# Properties predicted by machine learning for known or invented materials (not calculations)

ML-r²SCAN run on Li2Zn2In2Rh9 [C2] finished: plasma frequency = 3.49 eV
ML-HSE06 run on GdBi3O4Br4 [P4mm] finished: estimated band gap = 2.92 eV
ML-r²SCAN run on glassy Si–Y–Te–Sc–O (22.3 at.% Si, 7 at.% Y, 3.1 at.% Te, 2.4 at.% Sc and 65.1 at.% O) (remark: a learned potential made the glass) finished: static dielectric constant = 7.8
ML-r²SCAN run on Tb2Ir2Zn [C2/c], (11-1) surface finished: work function = 3.38 eV
ML-HSE06+SOC run on interface of Al0.8125Ga0.1875As0.9375Sb0.0625 with Si, strained to In0.5625Al0.4375P (001) (remark: this method failed a lab check) finished: electron barrier from the first layer into the second = -0.73 eV
ML-HSE06 run on glassy GaAsSb (atomic ratio Ga:As:Sb = 37:41:22) (remark: a learned potential made the glass) finished: estimated gap without tail states = 1.65 eV
ML-HSE06 run on CrO3 [Ama2], Cr-site P (P(Cr)) (remark: further charges may be stable) finished: transition level above valence band (+1/0) = 1.35 eV
ML-r2SCAN+rVV10 with HSE06 band edges run on GeTe(11-20) [R3m] with a RbSmO2(0001) [R-3m] overlayer (remark: 4f levels left out) finished: valence offset (film less substrate) = -0.14 eV
ML-PBEsol run on La3Mg2Ag [Cmmm] finished: resistivity at 300 K = 77 μΩ cm
ML-r2SCAN and HSE06 run on Ba6Hf3GaF25 [P21] finished: static dielectric constant = 12.9
ML-r2SCAN+rVV10 run on Sr4LiIn4Cu3S12 [P-42m], (100) surface finished: surface energy = 0.73 J/m²
ML-r²SCAN run on ScAuGa2 [Cmcm] finished: bulk modulus = 110 GPa
ML-r2SCAN+rVV10 with HSE06 band edges run on Cu2HgSiTe3S [Cm], Te-site F (F(Te)), at the chemical potential limit most favorable to the defect (remark: further charges may be stable) finished: formation energy with Fermi level in mid gap = 1.36 eV
ML-r²SCAN run on YMgPt6 [P4/mmm] finished: shear modulus = 77 GPa
ML-r²SCAN run on Na16Nb2ON8 [P21], 300 K finished: isotopically pure lattice thermal conductivity = 1.83 W/(m K)
ML-r²SCAN run on Ca2ZnF6 [Cmce] finished: electronic permittivity = 2.25
ML-r2SCAN with hybrid band edges run on amorphous Nb0.9Sc0.1O2.4 on 4H-SiC (remark: a learned potential made the glass; this method failed a lab check) finished: electron barrier = -0.16 eV
ML-r²SCAN run on amorphous Zr71La13Ti12Hf4 oxide (remark: a learned potential made the glass) finished: static dielectric constant = 24.3
ML-r2SCAN+rVV10 run on glassy Nb–Ta–La–O (16.5 at.% Nb, 8.7 at.% Ta, 4.8 at.% La and 70.1 at.% O) (remark: a learned potential made the glass) finished: formation energy = -3.06 eV/atom
ML-r²SCAN run on MgTi4N5 [I4/m], (100) surface finished: adsorption energy of H by r2SCAN = -0.03 eV
ML-r2SCAN+U run on Cu11SbOsO16 [P31m] finished: shear modulus = 37.1 GPa
ML-r2SCAN+rVV10 run on AgSrF3 [Pnma], neutral Ag vacancy (V(Ag)), Ag-rich regime finished: formation energy = 0.87 eV
ML-r²SCAN run on W3Cd on amorphous Al2O3 (remark: a learned potential made the glass) finished: unrelaxed work of separation = 1.10 J/m²
ML-RPBE run on BaSe2 [P3121], (11-20) surface finished: adsorption energy of CO by RPBE = -0.21 eV
ML-r²SCAN run on MgNb [Cmmm], (151) surface finished: surface energy = 1.25 J/m²
ML-r²SCAN run on Mg9InGa2 [P4/mmm] finished: plasma frequency = 7.34 eV
ML-r2SCAN+rVV10 with HSE06 band edges run on Mo(110)/Ca-terminated CaTiO3(010) (orthorhombic perovskite type) interface finished: electron barrier = 0.35 eV
ML-r2SCAN with HSE06 band edges run on GaN(0001) covered by Ni4B3 (remark: this method failed a lab check) finished: electron barrier = 1.34 eV
ML-r²SCAN run on Y2RuRh3Ge4 [P-4m2] finished: formation energy = -0.89 eV per atom
ML-r²SCAN run on stack with a mixed oxide of beryllium (50%) and vanadium (50%) between amorphous SiO2 and amorphous HfO2 at a coverage of 10.9×10¹⁴ cations/cm² (remark: a learned potential made the glass; this method failed a lab check; the HfO2 is largely crystalline) finished: threshold shift = -0.007 V
ML-HSE06 run on Sr2NbN3 [C2/c], N-site C (C(N)) (remark: further charges may be stable) finished: transition level above valence band (+1/0) = 0.65 eV
ML-r2SCAN+rVV10 run on Al5As3Se3 [Cm] finished: bulk modulus = 55 GPa